ML estimates for real and hypothetical materials (not first-principles results)

lithium hexafluorogermanate in P321; ML-r²SCAN; static relative permittivity: 6.19
P6/mmm MgB2(10-11) on Fm-3m CaTe(100); ML-r2SCAN+rVV10 with HSE06 band edges (remark: this method failed a lab check); n-SBH: 0.49 eV